Compound  Space group  System  Functional  Formation energy [eV]
La₃SbO₂  I4/mmm  neutral La vacancy, lanthanum chemical potential at its upper limit  ML-r²SCAN  0.63
Mn₃Au₃O₈  P4₃32  neutral O vacancy, oxygen chemical potential at its upper limit  ML-r²SCAN  2.04
In₂P₃N₇  P4̄2₁m  neutral N vacancy, nitrogen chemical potential at its upper limit  ML-r²SCAN  2.14
Zr₇S₁₂  P1̄  neutral S vacancy, sulfur chemical potential at its upper limit  ML-r²SCAN  3.78
Be₅CN₂  I4̄m2  neutral Be vacancy, beryllium chemical potential at its upper limit  ML-r²SCAN  2.20
PrCo2As2  I4/mmm  neutral As vacancy, As-rich  ML-r²SCAN  2.78
Dy₂CaO₄  Fd3̄m  neutral O vacancy, oxygen chemical potential at its upper limit  ML-r2SCAN+rVV10  7.19
RhRuNiSb  F4̄3m  neutral Rh vacancy, rhodium chemical potential at its upper limit  ML-r²SCAN  0.02
AgBa₂O₃  Immm  neutral O vacancy, oxygen chemical potential at its upper limit  ML-r2SCAN+rVV10  1.63
HfFeCu2  R3m  neutral Hf vacancy, Hf-rich  ML-r²SCAN  2.73
PaZn₂Cs₃O₆  P3̄m1  neutral O vacancy, oxygen chemical potential at its upper limit  ML-PBEsol  4.30
Co₅MgY₄  P4/mmm  neutral Y vacancy, yttrium chemical potential at its upper limit  ML-r²SCAN  2.56
RhTbO₃  Pbcm  neutral O vacancy, oxygen chemical potential at its upper limit  ML-r²SCAN  3.60
TiHgAg₂Te₂Se₂  C2  neutral Ag vacancy, silver chemical potential at its upper limit  ML-r2SCAN+rVV10  0.47
SrGa2As2  P21/c  neutral Sr vacancy, Sr-rich  ML-r2SCAN+rVV10  4.44
In₅YCa₄  P4/mmm  neutral Ca vacancy, calcium chemical potential at its upper limit  ML-r²SCAN  1.67